# Approximate values from a learned model (not first-principles results)

Calculations on In2Ga4Si3 (C2/m, no. 12) with ML-r²SCAN yield a R(650 nm) of 74 %. Calculations on Gd2Al2PtAu (P-62m) with ML-r²SCAN yield an elastic constant C12 of 66 GPa. Calculations on Sr3Ir7In2 (R-3m, no. 166) with ML-r²SCAN yield a Debye temperature (Θ_D) of 266 K. With ML-r²SCAN+rVV10 shifted to the HSE06 gap, we obtain for CdPbIBr4 (P-1, no. 2) an ideal solar conversion efficiency of a 0.5 micron thick PV cell without phonon-assisted absorption of 10 %.